Estimates for ideal, clean interfaces

Crystal & Theory & Remark & Result \\
\hline
Pt(111) on Ni2Si(101) (Co2Si structure) & estimated r2SCAN+rVV10 & this method has passed no lab check, and failed one on pairs that react & work of separation (WoS) 4.2 J m-2 \\
rubidium hydride (100)/calcium sulfide (100) stack & estimated r2SCAN+rVV10 & - & work of interfacial separation 0.58 J m-2 \\
Cmcm Nb2B3(010) on Immm Nb3B4(001) & estimated r2SCAN+rVV10 & - & work of interfacial separation 6.77 J m-2 \\
AuSn(10$\bar{1}$1)/rubidium chloride (100) stack & estimated r2SCAN+rVV10 & this method failed a lab check: work of separation & work of interfacial separation 0.4 J m-2 \\
I4/mmm NbPd3(112) on C2/m Sr2Ru3O10(100) & estimated r2SCAN+rVV10 & - & work of interfacial separation 2.85 J m-2 \\
trimolybdenum silicide (100)/tungsten monoboride (001) stack & estimated r2SCAN+rVV10 & - & work of interfacial separation 4.52 J m-2 \\
silver(111)/lanthanum nitride (100) stack & estimated r2SCAN+rVV10 & this method failed a lab check: work of separation & work of interfacial separation 1.05 J m-2 \\
molybdenum phosphide (0001)/Hf$_{3}$Ge$_{2}$(110) stack & estimated r2SCAN+rVV10 & - & work of interfacial separation 4.53 J m-2 \\
lanthanum(001)/beryllium aluminate (100) (olivine structure) & estimated r2SCAN+rVV10 & this method failed a lab check: a work of adhesion's change between two substrates & work of separation (WoS) 2.06 J m-2 \\
Fm-3m ScAs(100) on Fd-3m PrPt2(111) & estimated r2SCAN+rVV10 & - & work of interfacial separation 2.13 J m-2 \\
platinum(111)/Y$_{3}$TaO$_{7}$(110) stack & estimated r2SCAN+rVV10 & this method failed a lab check: work of separation & work of interfacial separation 1.65 J m-2 \\
I4/mmm In(110) on R-3 BaSnF6(10-10) & estimated r2SCAN+rVV10 & this method failed a lab check: work of separation & work of interfacial separation 0.25 J m-2 \\